Estimates, from a fitted model

Columns: ML-estimated thermal conductivity [W/(cm K)]; ML-estimated melting temperature T_m [K]; ML-estimated energy of formation [eV/atom]; ML-estimated modulus of rigidity [GPa]
Ga0.56Se3In1.44: 0.0096 1100 -0.70 16.7
Cr5Bi4Te: 0.0442 1200 -0.05 27.8
I-42d Na0.5In0.95Cu0.45Ge0.05S2: 0.0202 1100 -0.80 17.2
FePtSeS: 0.053 1300 -0.43 29.6
Fm-3m Cd8GeSn3: 0.245 590 -0.01 19.0
STe: 0.0191 590 0.00 12.4
Nb0.87Ti0.13FeSb: 0.090 1700 -0.35 85
AlGe2HO6: 0.054 1300 -2.21 51
BeP2Si: 0.65 2000 -0.50 72
Cr2SSe: 0.0387 1500 -0.71 27.6
CdP: 0.0234 1000 -0.17 30.4
Rh8Sn3Sr3: 0.192 1600 -0.50 44.6
BrCo: 0.0302 900 -0.48 11.9
Fd-3m O4Sc2Zn: 0.083 2300 -3.32 79
Tm0.7Ho0.3PGe: 0.110 1700 -1.05 54
BaO9Sb2Te: 0.0279 1500 -1.81 46.8
RbScSn2O6: 0.0400 2000 -2.46 68
Dy3NbS7: 0.0084 1800 -1.92 41.3
barium thioaluminate: 0.0195 1600 -1.81 21.3
Cd0.168Zn0.672Be0.04Mg0.12Se: 0.0226 1500 -0.89 24.4
P6_3/mcm Bi5CdNd3: 0.081 1400 -0.80 24.9
MgFeCo: 0.248 1300 -0.04 49.7
ClGdS4Te: 0.0112 890 -0.99 14.8
CO17P6: 0.0264 820 -2.19 27.6
Cu3NbS2.21Se1.79: 0.0287 1300 -0.66 26.3
BrGa: 0.0121 500 -0.72 10.6
Sc2Se3: 0.0288 1800 -1.91 33.8
GdTe2Ag: 0.0088 1400 -1.04 21.2
F8LaLuRb2: 0.0186 1300 -3.99 24.4
Mg0.005Ta0.0776Mn0.8924Fe0.02CO3: 0.0402 1300 -1.88 44.7
Al2OSe2: 0.0280 1400 -1.75 20.5
Hf2S3SbSe6Tl7: 0.00289 920 -0.74 10.4